| compound | space group | system | theory | adsorption energy of O by HSE06+D4 [eV] |
|---|---|---|---|---|
| tetragonal ZrV | P4/nmm | (110) surface plane | an ML model of the study of adsorption in HSE06+D4 (starting from r²SCAN's structures) | -3.29 |